## glassy Se-Sb-Ta (23 at.% Sb and 7 at.% Ta, balance Se)
an ML model of a learned potential results
density: 5.1 g/cm³

## glassy Te-As-Sb (17 at.% As and 16 at.% Sb, balance Te)
an ML model of a learned potential results
density: 5.8 g/cm³

## glassy Se-As-Ge (32 at.% As and 5 at.% Ge, balance Se)
an ML model of a learned potential results
density: 4.2 g/cm³

## glassy silicon lanthanum titanium oxide (Si₀.₆₉La₀.₁₆Ti₀.₁₅O₁.₉₂)
an ML model of a learned potential results
density: 3.0 g/cm³

## amorphous Sb22As13Te55Se10
an ML model of a learned potential results
density: 5.7 g/cm³

## glassy Te-As-Si-Se (25 at.% As, 17 at.% Si and 16 at.% Se, balance Te)
an ML model of a learned potential results
density: 4.5 g/cm³

## glassy In₂₉.₆Al₇La₄.₅O₅₃.₆N₅.₃
an ML model of a learned potential results
density: 4.9 g/cm³

## glassy S-Ga-Si (19 at.% Ga and 12 at.% Si, balance S)
an ML model of a learned potential results
density: 2.3 g/cm³

## glassy S-Ge-As-Se (22 at.% Ge, 9 at.% As and 7 at.% Se, balance S)
an ML model of a learned potential results
density: 2.6 g/cm³

## amorphous Ba86Y9Si5 oxide
an ML model of a learned potential results
density: 4.9 g/cm³

## amorphous As25Ga9Ge3Te35Se28
an ML model of a learned potential results
density: 4.9 g/cm³

## glassy Se-Ga-S-Sb (29 at.% Ga, 22 at.% S and 6 at.% Sb, balance Se)
an ML model of a learned potential results
density: 4.3 g/cm³